N_O in cubic ZrOS was studied in ML-r2SCAN with HSE06 band edges (remark: further charges may be stable), where its charge-state transition level (0/-) under the CBM equals 2.79 eV.
Within ML-r2SCAN with HSE06 band edges, N_O in Ca3(BO3)2 (R-3c) (remark: further charges may be stable) is found to have a charge-state transition level (0/-) under the CBM of 4.01 eV.
Cr on Sn's site in Sn(IO3)4 (P-1) was studied in ML-r2SCAN+rVV10 with HSE06 band edges (remark: further charges may be stable), where its charge-state transition level (0/-) under the CBM equals 2.87 eV.
O vacancy in Sr2YGaCr2O7 (Ima2) was studied in ML-HSE (remark: further charges may be stable), where its charge-state transition level (0/-) under the CBM equals 0.40 eV.
La_Zr in ZrO2 (Pbca) was studied in ML-r2SCAN with HSE06 band edges (remark: further charges may be stable), where its charge-state transition level (0/-) under the CBM equals 4.48 eV.
Within ML-r2SCAN+rVV10 with HSE06 band edges, Li_Hg in HgZn3Te4 (Pmn21) (remark: further charges may be stable) is found to have a charge-state transition level (0/-) under the CBM of 1.62 eV.
Within ML-r2SCAN with HSE06 band edges, Ni on Al's site in Al4C3 (R-3m) (remark: further charges may be stable) is found to have a charge-state transition level (0/-) under the CBM of 1.75 eV.
O_Hf in HfO(NO3)2 (P21/m) was studied in ML-r2SCAN with HSE06 band edges (remark: further charges may be stable), where its charge-state transition level (0/-) under the CBM equals 2.82 eV.
Within ML-r2SCAN+rVV10 with HSE06 band edges, Ga_In in MgIn2SnAs4 (I-42m) (remark: further charges may be stable) is found to have a charge-state transition level (0/-) under the CBM of 0.01 eV.
Mn on Y's site in YZn3N3 (P63/mmc) was studied in ML-r2SCAN with HSE06 band edges (remark: further charges may be stable), where its charge-state transition level (0/-) under the CBM equals 1.10 eV.
Within ML-DD-RSH-CAM, Va_Te in Ag2GaBTe4 (I-4) (remark: further charges may be stable) is found to have a charge-state transition level (0/-) under the CBM of 0.93 eV.
Within ML-HSE, N on O's site in ZnSe2O5 (Pbcn) (remark: further charges may be stable) is found to have a charge-state transition level (0/-) under the CBM of 3.17 eV.